Calculated results with some random noise added

## ferroelectric orthorhombic HfO2, Si_Hf-Ta_Hf complex
approximate HSE results
binding energy (Si_Hf^{2-} + Ta_Hf^{0} ⇌ (Si_Hf–Ta_Hf)^{2-}, energy cost of separating the pair): 0.68 eV